- ZrNi₉Sn₂ (space group P4/mmm, #123): ML-DFT (r2SCAN) formation energy -0.2 eV/atom
- MnAu₄In (space group P4/mmm, #123), (102) surface: ML-DFT (r2SCAN) adsorption energy of H by r2SCAN 0.1 eV
- SrMg4Te5 (space group P213): ML-r²SCAN+rVV10 bulk modulus 33 GPa
- PtSi/N-terminated diamond (110): ML-r²SCAN with HSE06 band edges (remark: this method failed a lab check) electron barrier 2.3 eV
- a-HfScAlOxNy (Hf:Sc:Al = 55:40:5, O:N = 78:22): ML-r²SCAN+rVV10 (remark: a learned potential made the glass) formation energy -3.3 eV/atom
- SrO (100) [Fm-3m] grown on LaOS (201) [Cmce]: ML-r²SCAN+rVV10 with HSE06 band edges valence offset (film less substrate) -1.1 eV
- Mn4O3F5 (space group Imm2): ML-r²SCAN+U formation energy -2.5 eV/atom
- CH₃O₃PCa (space group R-3, #148), (11-20) surface, from the bulk band edges: ML-r²SCAN+rVV10 ionization energy 6.6 eV
- amorphous B53Nb36La11 oxide: ML-r²SCAN+rVV10 (remark: a learned potential made the glass) density 3.7 g/cm³
- Ca₀.₄₇Ti₀.₃₃La₀.₂ metallic glass: ML-DFT (r2SCAN) (remark: a learned potential made the glass) density 3.1 g/cm³
- WMoO₆ (space group Amm2, #38), (122) surface: ML-DFT (r2SCAN) surface energy 0.5 J/m2
- Sr₃CdFe₂Sb₂O₁₂ (space group P-1, #2): ML-r²SCAN+U and HSE06 electronic permittivity 4.2
- Y₁₆MnW₇O₄₈ (space group P1, #1): ML-HSEsol predicted band gap 2.1 eV
- Sc₃CoC₄/SiGe (001): ML-DFT (r2SCAN) interface energy 0.2 J/m²
- a-Ga₀.₁₉Ag₀.₁₅Sb₀.₁₉Se₀.₄₇: ML-DFT (r2SCAN) (remark: a learned potential made the glass) static dielectric constant 21
- WSeS (space group P-3m1), I on Se's site, in the growth that favours it most: ML-r²SCAN+rVV10 with HSE06 band edges (remark: further charges may be stable) formation energy with Fermi level in mid gap 2.0 eV